Machine-learning estimates for real and hypothetical materials (not calculations)

BaO in Fm-3m, C on O's site by ML-r2SCAN with HSE06 band edges (remark: further charges may be stable) => trap level E$_{t}$ − E$_{v}$ (0/-) 2.71 eV
a-W$_{0.31}$Mg$_{0.22}$C$_{0.47}$ (mass density 2.122 g cm⁻³) by ML-r2SCAN+rVV10 (remark: a learned potential made the glass) => modulus of elasticity 160 GPa
CuCrMo$_{2}$O$_{8}$ in C2/c by ML-r2SCAN+U => hole effective mass m$_{h}$* 5.9 m_0
PtZn on an InGaAs$_{2}$ (001) substrate by ML-r2SCAN with HSE06 band edges (remark: this method failed a lab check) => Φ$_{Bn}$ -0.05 eV
CaTiMnNi$_{6}$S$_{9}$ in Imma by ML-r2SCAN => elastic shear modulus 38.5 GPa
Sn (100) on X1 oxyorthosilicate-type La$_{2}$SiO$_{5}$ (100) by ML-r2SCAN+rVV10 (remark: this method failed a lab check) => work of separation 0.70 J/m²
HfB$_{2}$ on a Ga$_{2}$AsSb (110) substrate by ML-r2SCAN with HSE06 band edges (remark: this method failed a lab check) => Φ$_{Bn}$ 0.06 eV
SrHf$_{x}$Ge$_{1-x}$O$_{3}$ (x = 0.5)/Sr$_{0.5}$Ca$_{0.5}$Zr$_{0.5}$Hf$_{0.5}$O$_{3}$ heterojunction on a (001) SrSnO$_{3}$ substrate by an ML model of a dielectric-dependent hybrid+SOC (remark: this method failed a lab check) => band offset CBM(Sr$_{0.5}$Ca$_{0.5}$Zr$_{0.5}$Hf$_{0.5}$O$_{3}$) − CBM(SrHf$_{0.5}$Ge$_{0.5}$O$_{3}$) -0.58 eV
Ca$_{2}$La$_{6}$Ga$_{12}$Co$_{3}$Ni in Cmcm by ML-r2SCAN => ΔE$_{f}$ -0.56 eV per atom
TiMoPSi3 in P4mm by ML-r2SCAN => predicted electronic band gap 0.00 eV
MnGa$_{7}$ in Fm$\bar{3}$m by ML-r2SCAN => compression modulus 69 GPa
Rb$_{3}$Ca$_{2}$SbSe$_{6}$ in C2/m by ML-r2SCAN => ΔE$_{f}$ -1.42 eV per atom
a-Ta$_{0.18}$Sb$_{0.42}$Se$_{0.4}$ by ML-r2SCAN+rVV10 (remark: a learned potential made the glass) => energy of formation ΔE$_{f}$ -0.31 eV per atom
CoAl$_{2}$O$_{4}$ (110) (Fd$\bar{3}$m)/GeS (100) (Pnma) junction by ML-r2SCAN+rVV10 with HSE06 band edges => band offset VBM(CoAl$_{2}$O$_{4}$) − VBM(GeS) -1.84 eV
ordered CeSi$_{0.5}$Ge$_{1.5}$B$_{2}$ in P4/mmm, neutral $\mathrm{V_{Si}}$ defect, Si-rich growth conditions by ML-r2SCAN => E$_{f}$ 0.10 eV
RbK3(TeO3)2 in P-3 by ML-r2SCAN+rVV10 => ΔE$_{f}$ -1.67 eV per atom
Hg3TeSe2 in Imm2 by ML-HSE06 => predicted electronic band gap 0.00 eV
VZr in Cmme by ML-r2SCAN => plasma energy ħω_p 2.85 eV
NbMnB$_{4}$ (001) in Immm by ML-r2SCAN => γ$_{surf}$ 2.21 J/m²
NbRh on a H-terminated diamond (001) substrate by ML-r2SCAN with HSE06 band edges (remark: this method failed a lab check) => Φ$_{Bn}$ 4.48 eV
bilayer Hf5P2Se4 by ML-r2SCAN+rVV10 (remark: this method failed a lab check) => work of separation 0.386 J/m²
Fe$_{0.71}$Ti$_{0.17}$B$_{0.12}$ metallic glass by ML-r2SCAN (remark: a learned potential made the glass; the modulus is about 15% above a fully relaxed glass's) => modulus of elasticity 144 GPa
Os (0001) on wolframite-type ZnWO$_{4}$ (010) by ML-r2SCAN+rVV10 (remark: this method failed a lab check) => work of separation 1.24 J/m²
La$_{2}$SnO$_{5}$ in P1 by ML-HSE06 => predicted electronic band gap 3.90 eV
PuMg3Rh4 in P4/mmm by ML-r2SCAN => elastic shear modulus 54 GPa
AgMg$_{2}$InS$_{4}$ (010) in Pmn2$_{1}$ by ML-r2SCAN+rVV10 => γ$_{surf}$ 0.56 J/m²
I-42m Cu2CdGeSe4(001) on Fd-3m Y2Ti2O7(110) by ML-r2SCAN+rVV10 (remark: this method failed a lab check) => work of separation 0.50 J/m²
Hg$_{x}$Cd$_{1-x}$Te (x = 0.625)/Zn$_{x}$Mg$_{1-x}$Te (x = 0.1875) heterojunction on a (001) Zn$_{0.375}$Cd$_{0.625}$Te substrate by ML-HSE06+SOC (remark: this method failed a lab check) => band offset CBM(Zn$_{0.1875}$Mg$_{0.8125}$Te) − CBM(Hg$_{0.625}$Cd$_{0.375}$Te) 1.57 eV
Ga(010) on Ti2N(101) (anti-rutile structure) by ML-r2SCAN+rVV10 (remark: this method failed a lab check) => work of separation 2.63 J/m²
niobium metal (Nb) in Im$\bar{3}$m, dilute Y impurity by ML-r2SCAN => solution energy relative to the elemental solute 1.49 eV
SrLaAsO5 in P21/c by ML-r2SCAN => predicted electronic band gap 4.25 eV
RaGeS$_{3}$ in P2$_{1}$/c by ML-r2SCAN => isotropic average of the lattice thermal conductivity tensor at 300 K without isotopic disorder (phonon Boltzmann equation, r2SCAN meta-GGA) 0.65 W/(m K)